ML-r²SCAN+rVV10 shifted to the HSE06 gap gives C31H41BrCuSn5O (P1, No. 1) a zero-frequency electronic birefringence Δn(0) of 0.087.

ML-r²SCAN+rVV10 shifted to the HSE06 gap gives PtY7F12 (R-3) a zero-frequency electronic birefringence Δn(0) of 0.47.

ML-r²SCAN+U shifted to the HSE06 gap gives MgMnZr2O6 (P42mc) a zero-frequency electronic birefringence Δn(0) of 0.041.

ML-r²SCAN shifted to the HSE06 gap gives C12H8O2 (P21/c, No. 14) a zero-frequency electronic birefringence Δn(0) of 0.52.